The ML-estimated band gap of RhVMo2O8 is 0.66 eV (room temperature).
The ML-estimated band gap of P21/c Na0.01Li0.99O is 3.71 eV (room temperature).